# Output of a DFT surrogate for known or invented materials

When melt-quenched amorphous Te₀.₆₂Si₀.₃P₀.₀₈O₂.₀₄ is calculated with ML-r²SCAN with HSE06's shift (remark: a learned potential made the glass; this method failed a lab check), the predicted Tauc gap is 3.7 eV. We ran ML-r²SCAN with HSE06's shift on melt-quenched amorphous Sn₀.₆₄Si₀.₂₅Hf₀.₁₁Ox (remark: a learned potential made the glass; this method failed a lab check) and found that its predicted Tauc gap is 3.1 eV. When melt-quenched amorphous Si₀.₆₇In₀.₁₆B₀.₁₇O₁.₈₃ is calculated with ML-r²SCAN with HSE06's shift (remark: a learned potential made the glass; this method failed a lab check), the predicted Tauc gap is 5.1 eV. When melt-quenched amorphous Zr₀.₄₇Ti₀.₂₉Sc₀.₁₅Hf₀.₀₉O₁.₉₃ is calculated with ML-r²SCAN with HSE06's shift (remark: a learned potential made the glass; this method failed a lab check), the predicted Tauc gap is 4.4 eV.